Values estimated by a neural network:

When the Be(0001)/CuBSe2(101) contact is calculated with ML-r²SCAN+rVV10 with HSE06 band edges (remark: this method failed a lab check), the electron barrier is 1.70 eV. When an Ag0.5Na0.5NbO3/AgNbO3 heterostructure (substrate: K0.5Ag0.5Ta0.25Sb0.75O3(001)) is calculated with an ML model of a dielectric-dependent hybrid with spin–orbit coupling (remark: this method failed a lab check), the hole barrier from the first layer into the second is -0.17 eV. When non-crystalline As17Sb54Se29 is calculated with ML-r²SCAN with HSE06's shift (remark: a learned potential made the glass; this method failed a lab check), the predicted Tauc gap is 0.42 eV. We ran ML-r²SCAN with HSE06 band edges on ErGa3 on Si(001), with segregated Pt (remark: this method failed a lab check; 4f levels left out) and found that its electron barrier is 0.26 eV. We ran ML-r²SCAN on Li2Ni2N (space group P4/mmm) and found that its predicted band gap is 0.00 eV. We ran ML-HSE06 on K3Sc(SnO3)2 (space group C2/m) and found that its predicted band gap is 3.32 eV. When Ag3Ga2AlSe6 (space group I-4) (temperature: 300 K) is calculated with ML-r²SCAN, the isotopically pure lattice thermal conductivity is 0.59 W/(m K). When the LiGaO2(010)–Li(110) interface is calculated with ML-r²SCAN+rVV10 with HSE06 band edges, the electron barrier is 0.69 eV. When Zn10H9N3O2 (space group P-1) is calculated with ML-HSE06, the predicted band gap is 2.57 eV. We ran ML-GGA-PBEsol on Sc2FeCoTcPt2Rh (space group Cmmm) and found that its phonon-limited resistivity at 300 K is 22.3 μΩ cm. We ran an ML model of a dielectric-dependent hybrid with spin–orbit coupling on a Pb0.5Sr0.5ZrO3/KTaO3 heterostructure (substrate: PbTiO3(001)) (remark: this method failed a lab check) and found that its hole barrier from the first layer into the second is 1.20 eV. We ran ML-RPBE on the (102) facet of YSc2AsTe3 (space group P21/m) and found that its adsorption energy of OH by RPBE is -0.32 eV. We ran ML-r²SCAN with hybrid band edges on amorphous Sc0.8Ta0.2O1.7 on GaN (remark: a learned potential made the glass; this method failed a lab check) and found that its electron barrier is 1.67 eV. When the (02-1) surface of Y3Cu4Au2 (space group P1) is calculated with ML-r²SCAN, the work function is 3.47 eV. When Sn on Ga's site in Ga3AlSb4 (space group P-43m) is calculated with ML-r²SCAN+rVV10 with HSE06 band edges (remark: further charges may be stable), the transition level above valence band (+1/0) is 1.02 eV. We ran ML-r²SCAN+rVV10 with HSE06 band edges on the CaZrO3(001)–Tl(0001) interface and found that its electron barrier is 1.81 eV. When non-crystalline As44Ge22Te34 is calculated with ML-r²SCAN with HSE06's shift (remark: a learned potential made the glass; this method failed a lab check), the predicted Tauc gap is 0.64 eV. We ran ML-r²SCAN, quasi-harmonic to first order on ZnPtSn2O6 (space group Cmmm) and found that its mean linear thermal expansion at 300 K by r2SCAN is 6.8 10⁻⁶/K. We ran ML-r²SCAN on Y2Pt4Zn3Sn (space group P-1) and found that its plasma frequency is 3.92 eV. We ran ML-DD-RSH-CAM on the V_P defect in Sr3Lu2P4 (space group Pnnm) (remark: further charges may be stable) and found that its transition level above valence band (0/-1) is 1.80 eV. When Nb2GaGe (space group Amm2) is calculated with ML-r²SCAN, the bulk modulus is 171 GPa. When a dilute Cr solute in Mo (space group Im-3m) is calculated with ML-r²SCAN, the heat of solution from its element is 0.20 eV. When the 1L α-In2Se3 (tetrahedral In down)/Co(0001) interface is calculated with ML-r²SCAN+rVV10 with HSE06 band edges (remark: this method failed a lab check), the electron barrier is 0.14 eV. When Sr9Zr2In6Mo3O30 (space group P-3m1) is calculated with ML-r²SCAN, the electron effective mass is 4.0 electron masses.